# Surrogate-model predictions for possibly hypothetical materials (not calculations)

At the ML-r2SCAN+rVV10 with HSE06 band edges level, Bi<sub>2</sub>MoO<sub>6</sub> (100) deposited on InGaAs<sub>2</sub> (100) [zincblende (110)] shows a valence offset (film less substrate) of -2.76 eV.
According to ML-r2SCAN+rVV10, a Ni (001)/C49-type TiSi<sub>2</sub> (001) stack (remark: this method failed a lab check) has a work of separation of 4.65 J/m².
At the ML-r2SCAN+U level, monoclinic Cu<sub>2</sub>Ti<sub>4</sub>O<sub>5</sub> (C2, monoclinic) shows a bulk modulus of 162 GPa.
According to ML-r2SCAN with hybrid band edges, a GaN channel with an a-Ta<sub>0.9</sub>Nb<sub>0.1</sub>O<sub>2.14</sub>As<sub>0.24</sub> dielectric (remark: a learned potential made the glass; this method failed a lab check) has an electron barrier of 1.05 eV.
At the ML-r2SCAN+rVV10 with HSE06 band edges level, a Pt (111)/zinc blende-type BN (110) stack shows an electron barrier of 3.25 eV.
At the ML-DFT (r2SCAN) level, the (100) facet of monoclinic Sm<sub>2</sub>Mo<sub>2</sub>C<sub>3</sub> (C2/m, monoclinic) shows a work function of 4.21 eV.
According to ML-r2SCAN on a learned potential's paths, yttrium vacancy (Vac<sub>Y</sub>) diffusion in monoclinic CsSr<sub>4</sub>YAs<sub>4</sub> (Cc, monoclinic) (ion charge: 2, path: the easiest) has a migration barrier of 1.43 eV.
According to ML-DFT (r2SCAN), the c-BN (001)–ZrPt<sub>3</sub> interface has an interface energy of 4.10 J/m².